A fitted model's guesses for materials that may not exist:

[ML-r²SCAN with HSE06 band edges] wurtzite-stannite Cu2ZnSiSe4, Li incorporated on the Zn sublattice, Δμ at the growth limit of lowest defect ΔHf (remark: further charges may be stable): defect formation energy at mid-gap = -0.21 eV
[ML-r2SCAN] Li2PtZn2 in R-3m: B0 = 84 GPa
[ML-r²SCAN+U] Pb2MnWO6 in Fm-3m: predicted Eg = 2.04 eV
[ML-r2SCAN] Ba2Au4SnAs3 in P-4m2: B0 = 73 GPa
[ML-HSE06] NaInGeS4 in P2_1, (0 0 1)-oriented surface, from the bulk band edges: ionization energy = 6.04 eV
[ML-r2SCAN] CsCrAs2O7 in P2_1/c, (1 1 1)-oriented surface: ionization energy = 5.48 eV
[ML-r²SCAN+rVV10] ReMoTe2S2 in Pmma, (001) surface: ionization energy = 5.02 eV
[ML-r²SCAN+rVV10] BaMoO3(100)/AgCoO2(0001) stack (remark: this method failed a lab check): work of separation per unit area = 1.87 J m-2
[ML-r2SCAN] Sc4CuZnGa2 in R-3m: B0 = 89 GPa
[ML-r²SCAN+rVV10] MnGa2GeN4 in I-42m: me* = 0.245 m_0
[ML-r2SCAN] Fe3Cu/a-HfO2 interface (remark: a learned potential made the glass; this method failed a lab check): effective workfunction Φ_eff = 4.09 eV
[ML-r²SCAN with hybrid band edges] amorphous HfGeO4 on GaN (remark: a learned potential made the glass; this method failed a lab check): electron tunneling barrier = 1.60 eV
[ML-r2SCAN] Ca2Y2ZnCuAs2P2 in P6_3mc: B0 = 76 GPa
[ML-HSE06+SOC] SiGe (90.625% Ge)/SiGe (84.375% Ge) heterojunction on Si0.78125Ge0.21875(001) (remark: this method failed a lab check): band offset CBM(Si0.15625Ge0.84375) − CBM(Si0.09375Ge0.90625) = -0.03 eV
[ML-r2SCAN] LuSc12Ga2Pd6Au3 in R-3m: elastic shear modulus = 37.6 GPa
[ML-r²SCAN+rVV10] amorphous tungsten-silicon-nitrogen (36 at.% W, 46 at.% Si and 18 at.% N, density 2.613 g/cm³) (remark: a learned potential made the glass): formation energy per atom (E_form) = 0.00 eV per atom